# Surrogate-model predictions for real and hypothetical materials (not first-principles results)

We ran ML-r2SCAN meta-GGA on C6H18Br2N2O4 (P1, #1) and found that its r2SCAN band gap before spin-orbit correction is 4.80 eV.
We ran ML-r2SCAN meta-GGA on BaN2Si (P2_1/c, #14) and found that its r2SCAN band gap before spin-orbit correction is 3.11 eV.
We ran ML-r2SCAN meta-GGA on K2Ca3Si2S8 (C2) and found that its r2SCAN band gap before spin-orbit correction is 3.48 eV.
When C13H19F2NO5 (P-1) is calculated with ML-r2SCAN meta-GGA, the r2SCAN band gap before spin-orbit correction is 3.46 eV.
When La4Sc2Ag6Te3Se9 (C2/m) is calculated with ML-r2SCAN meta-GGA, the r2SCAN band gap before spin-orbit correction is 1.18 eV.
We ran ML-r2SCAN meta-GGA on C4H6F4Li2Y2O11S4 (P-1, #2) and found that its r2SCAN band gap before spin-orbit correction is 5.01 eV.
When CeHf3P8Sr4 (R-3m, #166) is calculated with ML-r2SCAN meta-GGA, the r2SCAN band gap before spin-orbit correction is 0.26 eV.
We ran ML-r2SCAN meta-GGA on Cl23Cs6GaNa3 (I4/mmm, #139) and found that its r2SCAN band gap before spin-orbit correction is 0.78 eV.
We ran ML-r2SCAN meta-GGA on F5LiPb (C2/c, #15) and found that its r2SCAN band gap before spin-orbit correction is 3.60 eV.
We ran ML-r2SCAN meta-GGA on AgCl6KZn2 (C2/c, #15) and found that its r2SCAN band gap before spin-orbit correction is 3.21 eV.
When GaS3SbSe (C2, #5) is calculated with ML-r2SCAN meta-GGA, the r2SCAN band gap before spin-orbit correction is 1.58 eV.
When CrIn2O6Rh (Cm, #8) is calculated with ML-r2SCAN meta-GGA, the r2SCAN band gap before spin-orbit correction is 1.22 eV.
We ran ML-r2SCAN meta-GGA on LiPS4Sn (Pna2_1, #33) and found that its r2SCAN band gap before spin-orbit correction is 1.87 eV.
When RbIn3 (I-4m2) is calculated with ML-r2SCAN meta-GGA, the r2SCAN band gap before spin-orbit correction is 0.20 eV.
We ran ML-r2SCAN meta-GGA on Fr4HfS4 (I-42m, #121) and found that its r2SCAN band gap before spin-orbit correction is 3.15 eV.
When La3Li4S8Y (R-3m, #166) is calculated with ML-r2SCAN meta-GGA, the r2SCAN band gap before spin-orbit correction is 2.55 eV.
When H14N4O12 (C2/c, #15) is calculated with ML-r2SCAN meta-GGA, the r2SCAN band gap before spin-orbit correction is 3.32 eV.
When NaNi2S3 (P-3m1, #164) is calculated with ML-r2SCAN meta-GGA, the r2SCAN band gap before spin-orbit correction is 0.62 eV.
We ran ML-r2SCAN meta-GGA on CaCeCl8Li2 (P-1, #2) and found that its r2SCAN band gap before spin-orbit correction is 1.59 eV.
When O12Rb2SnW3 (C2, #5) is calculated with ML-r2SCAN meta-GGA, the r2SCAN band gap before spin-orbit correction is 3.52 eV.
We ran ML-r2SCAN meta-GGA on RaGaTaO5 (C2/c) and found that its r2SCAN band gap before spin-orbit correction is 3.92 eV.
We ran ML-r2SCAN meta-GGA on AlBa4O8Sb (Cmmm, #65) and found that its r2SCAN band gap before spin-orbit correction is 3.49 eV.
We ran ML-r2SCAN meta-GGA on PbZnP2O7 (P21/c) and found that its r2SCAN band gap before spin-orbit correction is 4.87 eV.
When C12H20Cl2P2O2Pd (P2_1, #4) is calculated with ML-r2SCAN meta-GGA, the r2SCAN band gap before spin-orbit correction is 2.81 eV.